# Surrogate-model predictions for real and hypothetical materials (not simulated directly)

Q: What does ML-r2SCAN with HSE06 band edges give for N vacancy in C3H6K2N10O4 in P-1 (in the growth that favours it most) (remark: further charges may be stable)?
A: The defect formation energy at mid-gap is 1.11 eV.

Task: estimate the ML-r2SCAN with HSE06 band edges result for Hᵢ in orthorhombic scandium vanadate (ScVO₄) in Cmcm, orthorhombic (in the growth that favours it most) (remark: further charges may be stable).
Answer: defect formation energy at mid-gap -0.13 eV

Q: What does an ML model of the study of a defect (r2SCAN, against HSE06's band edges) give for interstitial H in GaAl3O6 in P21/c (remark: further charges may be stable)?
A: The defect formation energy at mid-gap under the most favorable growth conditions is 0.98 eV.

Q: What does ML-r2SCAN with HSE06 band edges give for interstitial Cs in K2Cs4Ca2O5 in P42/mnm (in the growth that favours it most) (remark: further charges may be stable)?
A: The defect formation energy at mid-gap is 1.03 eV.

Q: What does ML-r2SCAN with HSE06 band edges give for Oᵢ in orthorhombic ferric oxide (Fe₂O₃) in Pnma, orthorhombic (in the growth that favours it most) (remark: further charges may be stable)?
A: The defect formation energy at mid-gap is 2.93 eV.

Q: What does ML-r2SCAN with HSE06 band edges give for I_S in orthorhombic Cu₂SiS₃ in Cmc2₁, orthorhombic (in the growth that favours it most) (remark: further charges may be stable)?
A: The defect formation energy at mid-gap is 2.23 eV.

Task: estimate the ML-r2SCAN with HSE06 band edges result for F_O in tetragonal La₂Pd₂O₅ in P4₂/m, tetragonal (in the growth that favours it most) (remark: further charges may be stable).
Answer: defect formation energy at mid-gap 1.08 eV

Q: What does ML-r2SCAN with HSE06 band edges give for Cd_V in monoclinic cadmium metavanadate (CdV₂O₆) in C2/m, monoclinic (in the growth that favours it most) (remark: further charges may be stable)?
A: The defect formation energy at mid-gap is 5.12 eV.

Q: What does ML-r2SCAN with HSE06 band edges give for Ge-site Dy in Sm<sub>2</sub>GeB<sub>2</sub>O<sub>8</sub> in #60 (in the growth that favours it most) (remark: further charges may be stable)?
A: The defect formation energy at mid-gap is 1.65 eV.

Task: estimate the ML-r2SCAN+rVV10 with HSE06 band edges result for Li on Zn's site in Ca2ZnSe2S in Cmc21 (in the growth that favours it most) (remark: further charges may be stable).
Answer: defect formation energy at mid-gap -0.12 eV

Q: What does ML-r2SCAN+rVV10 with HSE06 band edges give for Va_S in rhombohedral AgSbSeS in R3m, rhombohedral (in the growth that favours it most) (remark: further charges may be stable)?
A: The defect formation energy at mid-gap is 1.08 eV.

Task: estimate the ML-r2SCAN with HSE06 band edges result for B on Mg's site in MgInBO4 in Pnma (in the growth that favours it most) (remark: further charges may be stable).
Answer: defect formation energy at mid-gap 0.87 eV

Task: estimate the ML-r2SCAN with HSE06 band edges result for N_O in tetragonal BaCo₂O₄ in I4₁/a, tetragonal (in the growth that favours it most) (remark: further charges may be stable).
Answer: defect formation energy at mid-gap 2.76 eV

Task: estimate the ML model of the study of a defect (r2SCAN, against HSE06's band edges) result for interstitial Br in Sn7ZrO16 in Immm (remark: further charges may be stable).
Answer: defect formation energy at mid-gap under the most favorable growth conditions 6.62 eV

Q: What does an ML model of the study of a defect (r2SCAN, against HSE06's band edges) give for Auᵢ in orthorhombic zinc orthostannate (Zn₂SnO₄) in Imma, orthorhombic (remark: further charges may be stable)?
A: The defect formation energy at mid-gap under the most favorable growth conditions is 3.01 eV.

Task: estimate the ML-r2SCAN with HSE06 band edges result for Mg vacancy in MgAs2 in P43212 (in the growth that favours it most) (remark: further charges may be stable).
Answer: defect formation energy at mid-gap 2.07 eV